Rough figures, taken from calculations and perturbed at random

monoclinic HfO2, N at the O position complexed with Ca at the Hf position
functional: approximate HSE
transition level below conduction band (-2/-3): 3.67 eV

magnesium oxide MgO, Mg vacancy complexed with F at the O position
functional: approximate HSE
binding energy (positive if they attract) (F_O(+1) + v_Mg(-2) → F_O–v_Mg(-1)): 1.14 eV

β-Ga2O3, S at the O position complexed with Fe at the Ga position
functional: approximate HSE
remark: Fe_Ga–S_O(+6) may not be converged; Fe_Ga–S_O(+5) may not be converged; the host may rearrange around Fe_Ga–S_O(+5); the host may rearrange around Fe_Ga–S_O(+6)
transition level above valence band (+6/+5): 0.45 eV

α-quartz SiO2 [P3_221, No. 154], Mg at the Si position complexed with B at the Si position
functional: approximate HSE
transition level below conduction band (0/-1): 4.28 eV

C-type Y2O3, Hf at the Y position complexed with Al at the Y position
functional: approximate HSE
transition level above valence band (0/-1): 5.04 eV

4H-SiC [P6_3mc, No. 186], P at the Si position complexed with Be at the Si position
functional: approximate HSE
binding energy (positive if they attract) (Be_Si(-1) + P_Si(+1) → Be_Si–P_Si(0)): 0.57 eV

zircon-type ZrSiO4, Ta(i) diffusion, q=+5
functional: approximate HSE
migration barrier (along [0 0 1]): 1.72 eV

zinc selenide ZnSe, N at the Se position complexed with Cl at the Se position
functional: approximate HSE
binding energy (positive if they attract) (Cl_Se(+1) + N_Se(-1) → Cl_Se–N_Se(0)): 0.05 eV